These calculated values have been blurred a little, so none is exact.

[approximate HSE06] The complex binding energy (F<sub>O</sub>′ + P<sub>Si</sub>′′′ ⇌ (F<sub>O</sub>–P<sub>Si</sub>)′′′′, positive means attraction) for the F–P complex (F<sub>O</sub>–P<sub>Si</sub>) in orthorhombic Si<sub>2</sub>N<sub>2</sub>O (Cmc2<sub>1</sub>) (remark: some electrons of F_O–P_Si(-4) may be the host's own; F_O–P_Si(-4) may not be converged; some electrons of P_Si(-3) may be the host's own) is 1.09 eV.
Property: complex binding energy (Ge<sub>C</sub><sup>×</sup> + Mg<sub>C</sub><sup>•</sup> ⇌ (Ge<sub>C</sub>–Mg<sub>C</sub>)<sup>•</sup>, positive means attraction); system: Ge on C's site next to Mg on C's site in C (Fd-3m); approximate HSE06 value: 1.95 eV.
For the complex binding energy (E<sub>F</sub> = E<sub>v</sub> + E<sub>g</sub>/2, positive means attraction) for the Ge–Si complex (Ge<sub>Zr</sub>–Si<sub>Zr</sub>) in monoclinic ZrO<sub>2</sub> (P2<sub>1</sub>/c), the approximate HSE06 value is 0.01 eV.
The entry for the N–vacancy complex (N<sub>Te</sub>–V<sub>Zn</sub>) in cubic ZnTe (remark: N_Te–v_Zn(+2) can rearrange into a lower defect; the host may rearrange around N_Te–v_Zn(+2); N_Te–v_Zn can rearrange into a lower defect) records the approximate HSE06 complex binding energy (N<sub>Te</sub>′ + V<sub>Zn</sub><sup>×</sup> + 3 h⁺ ⇌ (N<sub>Te</sub>–V<sub>Zn</sub>)<sup>••</sup>, positive means attraction) as 0.27 eV.
If approximate r2SCAN is used for the Sc–Ta complex (Sc<sub>Hf</sub>–Ta<sub>Hf</sub>) in ferroelectric orthorhombic HfO<sub>2</sub> (remark: some electrons of Sc_Hf–Ta_Hf(-5) may be the host's own; Sc_Hf–Ta_Hf(-5) may not be converged; some electrons of Ta_Hf(-4) may be the host's own), the resulting complex binding energy (Sc<sub>Hf</sub>′ + Ta<sub>Hf</sub>′′′′ ⇌ (Sc<sub>Hf</sub>–Ta<sub>Hf</sub>)′′′′′, positive means attraction) is -0.53 eV.
In approximate HSE06, the complex binding energy (Al<sub>Zr</sub>′ + Ta<sub>Hf</sub>′′′ ⇌ (Al<sub>Zr</sub>–Ta<sub>Hf</sub>)′′′′, positive means attraction) associated with the Al–Ta complex (Al<sub>Zr</sub>–Ta<sub>Hf</sub>) in monoclinic ordered Hf<sub>0.5</sub>Zr<sub>0.5</sub>O<sub>2</sub> (Pc, atomically ordered alloy) (remark: some electrons of Al_Zr–Ta_Hf(-4) may be the host's own; some electrons of Ta_Hf(-3) may be the host's own) is about -0.4 eV.
The table lists the approximate HSE06 complex binding energy (n-type limit, E<sub>F</sub> = E<sub>c</sub>, positive means attraction) for the Al–Al complex (Al<sub>Hf</sub>–Al<sub>Zr</sub>) in monoclinic ordered Hf<sub>0.5</sub>Zr<sub>0.5</sub>O<sub>2</sub> (Pc, atomically ordered alloy) as about -0.24 eV.
Applied to the Au–In complex (Au<sub>Si</sub>–In<sub>Si</sub>) in c-Si, approximate r2SCAN gives the complex binding energy (Au<sub>Si</sub>′ + In<sub>Si</sub>′ ⇌ (Au<sub>Si</sub>–In<sub>Si</sub>)′′, positive means attraction) as 0.2 eV.
Within approximate HSE06, the complex binding energy (E<sub>F</sub> = E<sub>v</sub> + E<sub>g</sub>/2, positive means attraction) for Si on Ga's site next to a vacancy of In in CuAu-I ordered InGaAs2 (P-4m2, an ordered alloy) (remark: Si_Ga–v_In(-1) can rearrange into a lower defect; Si_Ga–v_In can rearrange into a lower defect; v_In can rearrange into a lower defect) comes to about 0.70 eV.
With approximate HSE06, the complex binding energy (Ta<sub>Zr</sub><sup>×</sup> + V<sub>O</sub>′ + 2 e⁻ ⇌ (Ta<sub>Zr</sub>–V<sub>O</sub>)′′′, positive means attraction) for the Ta–vacancy complex (Ta<sub>Zr</sub>–V<sub>O</sub>) in monoclinic ZrO<sub>2</sub> (P2<sub>1</sub>/c) is 0.77 eV.
Approximate PBE0 | the N–vacancy complex (N<sub>O</sub>–V<sub>La</sub>) in rhombohedral perovskite LaAlO<sub>3</sub> | complex binding energy (N<sub>O</sub>′ + V<sub>La</sub>′′′ ⇌ (N<sub>O</sub>–V<sub>La</sub>)′′′′, positive means attraction) | -0.56 eV
The value we adopt for the approximate HSE06 complex binding energy (Sr<sub>Hf</sub><sup>×</sup> + V<sub>O</sub><sup>••</sup> ⇌ (Sr<sub>Hf</sub>–V<sub>O</sub>)<sup>••</sup>, positive means attraction) of the Sr–vacancy complex (Sr<sub>Hf</sub>–V<sub>O</sub>) in monoclinic HfO<sub>2</sub> (P2<sub>1</sub>/c) (remark: the host may rearrange around Sr_Hf–v_O(+2); a lower state of Sr_Hf–v_O(+2) may be missing; the host may rearrange around Sr_Hf(0)) is 1.3 eV.
Approximate HSE06 | the N–vacancy complex (N<sub>O</sub>–V<sub>Mg</sub>) in rock-salt MgO (remark: N_O–v_Mg can rearrange into a lower defect) | complex binding energy (N<sub>O</sub><sup>×</sup> + V<sub>Mg</sub>′′ ⇌ (N<sub>O</sub>–V<sub>Mg</sub>)′′, positive means attraction) | about 0.47 eV
For a vacancy of Hf next to a vacancy of O in HfSiO4 (I41/amd) (remark: the host may rearrange around v_Hf–v_O(+2)), approximate PBE0 gives the complex binding energy (V<sub>Hf</sub><sup>×</sup> + V<sub>O</sub><sup>••</sup> ⇌ (V<sub>Hf</sub>–V<sub>O</sub>)<sup>••</sup>, positive means attraction) as 1.68 eV.
If you need the complex binding energy (Mg<sub>Zr</sub>′′ + Si<sub>Zr</sub><sup>×</sup> ⇌ (Mg<sub>Zr</sub>–Si<sub>Zr</sub>)′′, positive means attraction) for the Mg–Si complex (Mg<sub>Zr</sub>–Si<sub>Zr</sub>) in monoclinic ZrO<sub>2</sub>, approximate HSE06 gives about 0.2 eV.
For C on N's site next to Ge on Ga's site in wurtzite GaN (P63mc), the complex binding energy (E<sub>F</sub> = E<sub>v</sub> + E<sub>g</sub>/2, positive means attraction) at the approximate HSE06 level of theory is 0.8 eV.
The approximate HSE06 complex binding energy (E<sub>F</sub> = E<sub>v</sub> + E<sub>g</sub>/2, positive means attraction) for the As–N complex (As<sub>Ga</sub>–N<sub>As</sub>) in zinc-blende GaAs is about 1.16 eV.
As for the Ge–F complex (Ge<sub>Si</sub>–F<sub>i</sub>) in quartz (SiO<sub>2</sub>) (P3<sub>2</sub>21) (remark: Ge_Si–F_i(+1) can rearrange into a lower defect; Ge_Si–F_i can rearrange into a lower defect; F_i(+1) can rearrange into a lower defect; F_i can rearrange into a lower defect), the complex binding energy (Ge<sub>Si</sub><sup>×</sup> + F<sub>i</sub><sup>•</sup> ⇌ (Ge<sub>Si</sub>–F<sub>i</sub>)<sup>•</sup>, positive means attraction) with approximate r2SCAN comes out at about -0.04 eV.
